Estimates for ideal, clean interfaces

estimated r2SCAN+rVV10 predicts that V$_2$GaC (0001) (P6$_3$/mmc) on MoN (11$\bar{2}$0) (P6$_3$mc) has a work of separation of 5.1 J/m².

estimated r2SCAN+rVV10 gives TiAl$_3$ (112) (I4/mmm) on CaF$_2$ (110) (Fm$\bar{3}$m) (remark: this method failed a lab check: work of separation) a work of separation of 0.6 J/m².